Estimated by a model fitted to DFT

When an O interstitial beside Mn in place of one Hf atom in polar orthorhombic HfO2 is calculated with estimated HSE06 (remark: shallow levels aren't counted), the transition level above valence band (0/-1) is 2.07 eV.
When the Y_Ga-V_Ga complex in wurtzite GaN (space group P63mc) is calculated with ML-HSE06 (remark: shallow levels aren't counted), the location of ε(+1/0) above the valence band edge is 0.62 eV.